Values estimated by a neural network for known or invented materials (not first-principles results):

ML-r2SCAN run on yttrium cobalt vanadium nitride (Y2CoVN4) [#47] finished: energy of formation = -1.26 eV per atom
ML-r2SCAN run on intermetallic LaMgGa4 [#12] finished: plasma frequency = 4.00 eV
ML-r2SCAN+rVV10 run on amorphous Si64Hf30B6 oxynitride with 50% N (remark: a learned potential made the glass) finished: formation energy = -2.13 eV/atom
ML-r2SCAN+rVV10 run on copper mercury selenide (CuHgSe2) [#122], (110) slab finished: surface energy = 0.46 J/m²